Rough figures, taken from calculations and perturbed at random

approximate DFT (r2SCAN) predicts that As hopping between interstitial positions in silicon carbide (SiC) in P63mc (4H, charge state +1, unpaired electrons: 2) (remark: If the spin changes on the way, to 0 unpaired electrons, the barrier in HSE06 could be as low as 3.06 eV) has an energy barrier for migration within the (0 0 1) plane of 3.52 eV. approximate hybrid DFT (HSE06) gives Ni hopping between interstitial positions in yttrium oxyfluoride (YOF) in R-3m (rhombohedral, charge state 0) an energy barrier for migration within the (0 0 1) plane of 1.26 eV.